Learned estimates of DFT results for real and hypothetical materials (not calculations).

a-SiO2/GaO_x/a-HfO2 (10.9×10¹⁴ Ga atoms/cm² in the interlayer) by ML-r2SCAN (remark: a learned potential made the glass; this method failed a lab check; the HfO2 is largely crystalline) → ΔVt 0.134 V
Ti2CO6 in No. 136 by ML-r2SCAN+U → predicted E_g 1.93 eV
TiCoGe in Pnma by ML-r2SCAN → predicted E_g 0.00 eV
La–Si–O glass (25.1 at.% La, 12.4 at.% Si and 62.5 at.% O) by ML-r2SCAN (remark: a learned potential made the glass) → energy of formation per atom -3.47 eV/atom
ordered Mg0.6Hg0.4Se in No. 5 by ML-r2SCAN → predicted E_g 1.46 eV
β-In0.5Ga1.5O3–β-Al1.5Ga0.5O3 heterointerface (substrate: β-Ga2O3(010)) by an ML model of a dielectric-dependent hybrid + SOC (remark: this method failed a lab check) → valence band offset E_v(β-In0.5Ga1.5O3) − E_v(β-Al1.5Ga0.5O3) 0.17 eV
SnMnO3 in No. 148 by ML-HSE06 → clamped-ion dielectric permittivity ε(∞) 4.00
CrTiScB6 in No. 194 by ML-r2SCAN → electrical resistivity at 300 K 16.5 μΩ·cm
Zr3O(10-11) on top of SrTiN2(001) by ML-r2SCAN+rVV10 (remark: this method failed a lab check) → ideal work of separation 1.93 J m-2
Na5KI6 in No. 167 by ML-HSE06 → clamped-ion dielectric permittivity ε(∞) 3.13
W–Ge–Si–La–O glass (16.7 at.% W, 4.8 at.% Ge, 4 at.% Si, 2.8 at.% La and 71.8 at.% O) by ML-r2SCAN (remark: a learned potential made the glass) → static relative permittivity 8.9
ZnF2(101) contacted by FeRh(110), coincidence cell 2 by ML-r2SCAN+rVV10 with HSE06 band edges (remark: this method failed a lab check) → Φ_Bn 1.84 eV
KLuGe2N4 in No. 60 by ML-r2SCAN → predicted E_g 2.56 eV
Ti2NaN3(010) surface in No. 63 by ML-r2SCAN → ionization energy 3.98 eV
GaNiBa2 in No. 38 by ML-r2SCAN+rVV10 → predicted E_g 0.00 eV
LaP2O2N3 in No. 14 by ML-r2SCAN → bulk modulus B_0 135 GPa